Estimated by a model fitted to DFT

1. cubic GaAs, Ge_Ga-Sc_Ga pair: surrogate HSE06 complex binding energy, Ge_Ga(+1) + Sc_Ga(0) → Ge_Ga–Sc_Ga(+1) 0.01 eV
2. monoclinic ZrO2, nearest-neighbor pair of Ti on the Zr site and Cu substituting for Zr: ML-HSE06 neutral binding energy 0.33 eV